About these data: all values are estimated by a machine-learned model of the named method and are neither calculated nor measured. Some random noise has been added.

ML-r2SCAN meta-GGA puts the best-site segregation energy for an interstitial Ru atom placed at the EuSi2-on-Ge(110) interface (remark: an idealized interface) at -3.9 eV.
As for the Sc0.6La0.4O1.5/Si(100) interface with the S-on-Si substitution (remark: an idealized interface; a learned potential made the glass), the segregation energy (negative when the best interface site is more stable than a site inside the semiconductor) with ML-r2SCAN meta-GGA comes out at about -1.6 eV.
System: substitutional Sn at the boundary between SiGe(110) and a film of PtGa2 (remark: an idealized interface); functional: ML-r2SCAN meta-GGA; bulk-to-interface transfer energy (dopant energy at the best interface site minus that in the semiconductor): about -0.6 eV.
For the Pb/Si(110) interface with interstitial Cu (remark: an idealized interface), ML-r2SCAN meta-GGA gives the dopant segregation energy (best interface site relative to the semiconductor interior, negative if the interface is preferred) as about -1.3 eV.
The ML-r2SCAN meta-GGA value of the bulk-to-interface segregation energy for As on a host lattice site at the junction of ZrRu and Ge(110) (remark: an idealized interface) is -1.8 eV.
The minimum segregation energy (interface minus semiconductor interior, at the most favourable site) obtained with ML-r2SCAN meta-GGA for the C_i defect at the buried interface of Mo (bcc)-covered Ge(100) (remark: an idealized interface) is -1.7 eV.
Property: segregation energy (dopant energy at the best interface site minus that inside the semiconductor); system: SrO on SiGe(100) with interstitial Pd at the interface (remark: an idealized interface; a learned potential made the glass); ML-r2SCAN meta-GGA value: -0.29 eV.
Density functional theory with ML-r2SCAN meta-GGA puts the interface segregation energy for the Hf5Ge3/SiGe(110) interface with a substitutional S atom (remark: an idealized interface) at -3.68 eV.
Q: What is the ML-r2SCAN meta-GGA segregation energy (best interface site versus semiconductor bulk, negative values favour pile-up) for the Zr_i defect at the interface of Ag3Sn (relaxed from COD 9011118) on Si(100) (remark: an idealized interface)? A: about -2.1 eV.
Applied to Sb on the Si sublattice at the interface of Ni2Si on SiGe(100) (remark: an idealized interface), ML-r2SCAN meta-GGA gives the minimum segregation energy (interface minus semiconductor interior, at the most favourable site) as -0.76 eV.
